Machine-learning estimates, not calculations

[ML-predicted r2SCAN+rVV10] orthorhombic CaAg(001) grown on rhombohedral B13C2(0001): work of separation per unit area = 2.64 J/m^2
[ML-predicted r2SCAN+rVV10] cerium(111)/W-terminated ditungsten boride (001) interface (remark: this method has passed no lab check, and failed one on pairs that react): interface separation energy = 3.93 J/m^2